Calculated results with some random noise added

approximate hybrid DFT (HSE06) run on ZrO2 (space group P21/c), S migration by the interstitial mechanism, monoclinic, charge -2 (remark: r2SCAN's barrier changed by +0.90 eV from the smaller supercell to the larger, so it may not be converged in the cell's size; The r2SCAN search in 240 sites also met a path whose top is at only about 1.1 eV) finished: migration energy barrier E_m parallel to the (1 0 0) plane = 1.93 eV